Crystal  Space group  Case  Functional  Remark  Result
BiSc0.25Al0.75O3/PbTiO3 heterojunction, coherently strained to (001)-oriented LaAlO3  -  -  an ML model of a dielectric-dependent hybrid + SOC  this method failed a lab check  electron barrier from BiAl0.75Sc0.25O3 into PbTiO3 -0.6 eV
cubic SiC2N4(100) covered by tetragonal Ti5Si4(001)  -  -  ML-r2SCAN+rVV10  this method failed a lab check  W_sep 2.0 J/m^2
Ga3AsS3  P63mc  -  ML-r2SCAN  -  r2SCAN-calculated ε_inf 6.7
cubic In2O3(100) covered by rock-salt KF(100)  -  -  ML-r2SCAN+rVV10 with HSE06 band edges  -  hole barrier from KF into In2O3 -2.0 eV
Cu3Pd3S8  R-3m  (10-11) face  ML-r2SCAN  -  work function φ 5.4 eV
Mg3AuZn2  Cmmm  (131) face  ML-r2SCAN  -  work function φ 3.9 eV
CaBi2O6  P321  -  ML-r2SCAN  -  valence-band hole effective mass 8 m0
La2Sn3AuGa4  P-4m2  -  ML-r2SCAN  -  Drude plasma frequency 4.2 eV
Ti3TaC2N2  R-3m  -  ML-r2SCAN  -  K_0 298 GPa
Y2MgSiO6  P21/c  -  ML-r2SCAN  -  average electron effective mass 1.8 m0
PtCoO2 on a Si(110) substrate, with B segregation  -  -  ML-r2SCAN  -  specific interfacial energy -4.4 J/m^2
melt-quenched amorphous SiN:H (47 at.% Si, 41 at.% N and 12 at.% H, 2.901 g/cm3)  -  -  ML-r2SCAN+rVV10  a learned potential made the glass  formation energy per atom -0.7 eV/atom